Predictions of a model fitted to DFT for known or invented materials:

formula & symmetry & case & theory & remark & result \\
\hline
W(100)/monolayer PdSe2 & - & - & ML-r2SCAN+rVV10 with HSE06 band edges & this method failed a lab check & electron Schottky barrier 1.27 eV \\
Ho(ClO3)3 & P21/c & - & ML-DFT-HSE06 & 4f levels left out & estimated E_gap 6.40 eV \\
(100) Ir11Pb8 surface & Pnma, #62 & - & ML-RPBE & - & S adsorption energy (RPBE) -1.07 eV \\
monolayer arsenene on NiSi2(111) & - & - & ML-r2SCAN+rVV10 with HSE06 band edges & this method failed a lab check & electron Schottky barrier 0.75 eV \\
Zn0.55Sn0.26In0.19O1.35 glass & - & - & ML-DFT-r2SCAN & a learned potential made the glass & static dielectric constant ε0 14.7 \\
a-P2O5/Ge interface & - & - & ML-r2SCAN with hybrid band edges & a learned potential made the glass; this method failed a lab check & conduction band step from Ge to P2O5 4.52 eV \\
TcZr on top of a-HfO2, with 7 O/nm² at the interface & - & - & ML-DFT-r2SCAN & a learned potential made the glass; this method failed a lab check & effective work function (EWF) 3.79 eV \\
LiBe4BN4 & Pmmn & temperature: 300 & ML-DFT-r2SCAN & - & lattice contribution to the thermal conductivity at 300 K (directional average, single isotope per element, r2SCAN + BTE) 28.7 W/m·K \\
crystalline Ta3ZrN4 on top of a-HfO2 & - & - & ML-DFT-r2SCAN & a learned potential made the glass; this method failed a lab check & effective work function (EWF) 4.47 eV \\
Ga7Ge9Te8 & R3m & - & ML-r2SCAN+rVV10 & without LO-TO splitting & ω_max(Γ) 297 1/cm \\
LiAc2Pd & P4/mmm & - & ML-r2SCAN+rVV10 & - & estimated E_gap 0.00 eV \\
Ca/4H-SiC(0001) stack & - & - & ML-r2SCAN with HSE06 band edges & this method failed a lab check & electron Schottky barrier 1.23 eV \\